Estimates, from a fitted model

# ML-estimated band gap [eV]; ML-estimated maximum zone-centre phonon frequency [cm⁻¹]; ML-estimated volume per atom V₀ [Å³]; ML-estimated ion-clamped dielectric constant; ML-estimated room-temperature thermal conductivity [W/mK]
Ca3In2P4 [Pnnm]: 1.5, 335, 24.1, 8.9, 2.5
Ga0.7Sb1.3Se0.15: 0.71, 240, 28.2, 14.5, 2.5
K2CeP1.98N0.02O8: 2.5, 1124, 15.47, 2.69, 2.6
Hg5B3O9F: 2.9, 1319, 13.34, 3.68, 1.4
S4 Y2 Zn1: 2.8, 359, 23.6, 5.3, 3.1
Sn$_{0.7}$Ge$_{0.3}$Sb$_2$Se$_4$: 0.74, 215, 26.5, 24.8, 0.64
Zn$_{0.88}$Cd$_{0.12}$O: 2.9, 574, 12.47, 3.87, 12
Ag1 Ga1 Hg2 S4: 1.4, 359, 23.2, 6.9, 0.63
Rb2Si(AgS2)2: 3.1, 532, 25.6, 4.38, 0.48
ErFeS3: 0.79, 364, 19.21, 9.2, 1.7
Cs4Si(AsSe3)4: 1.7, 425, 32.6, 5.5, 0.52
F13 H4 Sb1 Zn2: 6.6, 1751, 11.27, 1.98, 1.5
Cu1 Nd1 Te2: 0.9, 166, 26.3, 12.2, 1.1
GaN$_{0.95}$O$_{0.05}$: 3.2, 719, 11.46, 4.96, 61
Ca$_{0.99}$Ba$_{0.01}$I$_2$: 6.0, 181, 40.9, 3.61, 1.5
K1 Nb3 O12 S2: 3.4, 1116, 14.50, 3.87, 2.1
TlIn2F7: 5.3, 532, 14.81, 2.56, 1.2
Sn2Ti4O9Cl2 [C2/m]: 2.3, 769, 13.93, 5.8, 2.1
Ge$_{0.1}$Pb$_{0.97}$Se$_{0.9}$S$_{0.03}$: 0.30, 88.9, 28.4, 20.8, 0.8
MnAl2Te4: 2.3, 320, 31.1, 7.0, 2.6
Ba2 Cd2 Nb1 Nd1 O8: 3.5, 710, 15.33, 4.46, 1.2
Ga2 Mg2 P2 Te3: 1.5, 375, 25.4, 8.6, 2.8
Rb3 Sn1 Te3: 1.7, 171, 42.9, 4.76, 0.53
Ba6 N6 Os2 S1: 0.49, 835, 22.6, 7.7, 1.4
Mg1 Nd2 O6 Ru1: 0.76, 688, 11.98, 5.5, 3.1
Ho4InSbSe9: 1.4, 235, 24.9, 8.5, 0.58
K$_2$Sc$_{1.2}$Bi$_{0.8}$Sb$_2$S$_9$: 1.6, 395, 25.8, 6.6, 0.75
Bi1 Ga2 S4: 1.9, 413, 23.8, 7.0, 1.5
Na$_{0.75}$Te$_{0.25}$As: 1.2, 259, 26.7, 8.1, 0.9
Cd0.9Zn0.1CuInSe3: 1.5, 228, 25.4, 7.4, 1.7
Al1 As2 Au1 Se6: 1.4, 368, 24.9, 9.6, 0.8
La3 Mg3 O5 P3 Si1: 2.4, 645, 16.24, 5.9, 2.5